Estimated by a model fitted to DFT

At the ML-r2SCAN+rVV10 level, P6$_{3}$/mmc CuScO$_{2}$(11$\bar{2}$0) covered by Fm$\bar{3}$m Pt(100) (remark: this method failed a lab check: work of separation) shows a work of separation W$_{sep}$ of 1.71 J m-2.

At the ML-r2SCAN+rVV10 level, P2$_{1}$3 RuSi(110) covered by Fm$\bar{3}$m BaS(100) shows a work of separation W$_{sep}$ of 0.92 J m-2.